Estimates, from a fitted model

For each compound: ML-estimated linear thermal expansion coefficient [10⁻⁶/K]; ML-estimated enthalpy of formation [eV/atom]
AgBr3ClEr: 23 -1.7
Cu3Cr2(SnO4)3: 7.4 -1.7
Ca3In2GaSbP4: 12 -0.8
Al4C9Hf4MoSi: 6.8 -0.57
In4Au2O9: 9 -1.3
Ca3In: 22 -0.35
Yb2MgO4: 8 -3.5
Fe1.1Co0.9: 9 -0.12
Ni2GdMnC2: 11 -0.31
Sr5MnB4O13: 13 -3.0
NdPt2Sn: 12 -1.0
Pb(FeB)2: 12 -0.06
RbEr(MoO4)2: 15 -2.5
cubic Mo0.6W0.4 (Im-3m, No. 229): 5.0 -0.04
Mn3B: 12 -0.26
Co3Pt7: 13 -0.08
Ba2CaO3: 15 -3.0
CsBaBr3: 38 -2.4
CrMnCoNi: 15 -0.07
Sm2MgO4: 11 -3.6
Zr2SiTe: 10 -1.0
Si3Co5: 12 -0.45
Ga3Te: 16 -0.22
P-421c Rb3PSe4: 35 -1.0
cubic Ca3Al (Pm-3n, No. 223): 21 -0.19
Zr3GeSi2: 9 -1.0
ZnAg2F4: 17 -1.7
ordered InAs0.875P0.125: 5.1 -0.31
Y2.94Ca0.06AlO6: 9 -3.8
cubic Ba3N2 (Ia-3, No. 206): 16 -0.66
Cs9RbFe3Br16: 32 -1.7
As0.04Sb0.96: 13 -0.03